Rough figures, taken from calculations and perturbed at random.

Result for the oxygen–nitrogen complex (O<sub>i</sub>–N<sub>i</sub>) in Si (elemental silicon), approximate HSE06 level, (+1/-1) thermodynamic transition level above the valence band edge: about 0.40 eV.
In the approximate r2SCAN (Ansatz, unrelaxed) description of the amorphous Ti<sub>0.33</sub>(Si,Ge)0.67 contact to Si<sub>0.5</sub>Ge<sub>0.5</sub> with Ge replaced by Ga at film site 5 (neighbouring atoms 5 Ti, 1 Ge and 1 Si, sample 2), the segregation energy relative to the bulk is -0.3 eV.
With approximate r2SCAN+rVV10 with HSE06 band edges, the E<sub>v</sub>(BN) - E<sub>v</sub>(Si<sub>3</sub>N<sub>4</sub>) for P6<sub>3</sub>/mmc BN(0001) on top of P6<sub>3</sub>/m Si<sub>3</sub>N<sub>4</sub>(10-10) is -0.84 eV.
Here the segregation energy relative to the bulk for Sn at film void site 2 (neighbors Ti ×2, Si ×6) in a-Ti<sub>0.33</sub>Si<sub>0.67</sub>/Si contact stack sample #3 is given by approximate r2SCAN (VASP, relaxed) as 0.64 eV.
For a system consisting of migration of the nickel interstitial in tetragonal SrTiO<sub>3</sub> (strontium titanium oxide) (I4/mcm, no. 140, tetragonal, charge state +2) (remark: At the highest saddle the closed shell isn't the lowest electronic state; If the spin changes on the way, to 2 unpaired electrons, the barrier in r2SCAN could be as low as 1.77 eV; If the spin changes on the way, to 2 unpaired electrons, the barrier in HSE06 could be as low as 1.78 eV), the approximate r²SCAN three-dimensional migration energy is 2.71 eV.
[approximate r²SCAN] The (+5/+3) thermodynamic transition level above the valence band edge for the titanium–nitrogen complex (Ti<sub>Hf</sub>–N<sub>O</sub>) in monoclinic hafnium dioxide (P2<sub>1</sub>/c, no. 14) (remark: the host may rearrange around N_O–Ti_Hf(+5)) is about 0.2 eV.
The short answer is that the approximate r²SCAN lowest energy found relative to the nearest-neighbour configuration for defects 4.37 Å apart in charge state -2 for the lithium–gallium complex (Li<sub>Al</sub>–Ga<sub>Al</sub>) in AlN (aluminium nitride) is about 0.0 eV.
